ML-r2SCAN and HSE06 predicts that LaYO3 [Cm] has a largest effective transverse piezoelectric coefficient of a clamped film of 0.38 C m⁻². ML-r2SCAN+rVV10 and r2SCAN predicts that ZnIn2SiAs4 [I-42m, No. 121] has a largest effective transverse piezoelectric coefficient of a clamped film of 0.073 C m⁻². ML-r2SCAN+rVV10 and r2SCAN gives BeCdTe2 [Pmc21, No. 26] a largest effective transverse piezoelectric coefficient of a clamped film of 0.079 C m⁻². ML-r2SCAN+U and HSE06 gives PtNiO4 [Pmn21, No. 31] a largest effective transverse piezoelectric coefficient of a clamped film of 0.51 C m⁻². ML-r2SCAN predicts that MgIn2SnO6 [R3, No. 146] has a largest effective transverse piezoelectric coefficient of a clamped film of 0.345 C m⁻². ML-r2SCAN gives SrBiGaB2O7 [Cmm2, No. 35] a largest effective transverse piezoelectric coefficient of a clamped film of 0.76 C m⁻². ML-r2SCAN predicts that GaHfPO6 [P42nm] has a largest effective transverse piezoelectric coefficient of a clamped film of 0.78 C m⁻². ML-r2SCAN predicts that hexagonal YInO3 [P63cm, No. 185] has a largest effective transverse piezoelectric coefficient of a clamped film of 0.039 C m⁻². ML-r2SCAN gives MgCa2O3 [Imm2, No. 44] a largest effective transverse piezoelectric coefficient of a clamped film of 1.10 C m⁻². ML-r2SCAN gives Na12Y3Si2Sb9Ir2Se26 [P3, No. 143] a largest effective transverse piezoelectric coefficient of a clamped film of 0.47 C m⁻². ML-r2SCAN predicts that CaAlGaB2O7 [Cmm2, No. 35] has a largest effective transverse piezoelectric coefficient of a clamped film of 0.83 C m⁻². ML-r2SCAN predicts that NbO2F [Cc] has a largest effective transverse piezoelectric coefficient of a clamped film of 2.63 C m⁻². ML-r2SCAN predicts that CaNiSn [F-43m, No. 216] has a largest effective transverse piezoelectric coefficient of a clamped film of 0.41 C m⁻². ML-r2SCAN gives TlGaSi6Bi3Se21 [Cc, No. 9] a largest effective transverse piezoelectric coefficient of a clamped film of 0.267 C m⁻². ML-r2SCAN+rVV10 and r2SCAN predicts that Bi3ScS6 [Pmm2, No. 25] has a largest effective transverse piezoelectric coefficient of a clamped film of 1.26 C m⁻². ML-r2SCAN+rVV10 and r2SCAN predicts that AgCuZnGeTe4 [I-4, No. 82] has a largest effective transverse piezoelectric coefficient of a clamped film of 0.086 C m⁻².